Surrogate-model predictions

| Crystal | System | Method | Remark | Result |
|---|---|---|---|---|
| GaP | defect pair of a magnesium-on-gallium substitution and a nickel interstitial defect | ML-predicted hybrid DFT (HSE06) | - | binding energy of the complex for neutral pair from neutral constituents (> 0 is attractive) 1.21 eV |
| monoclinic Ga2O3 | defect pair of a molybdenum-on-gallium substitution and a silicon-on-gallium substitution | estimated hybrid DFT (HSE06) | shallow levels aren't counted | charge-state transition level (4+/3+) referenced to the VBM 1.1 eV |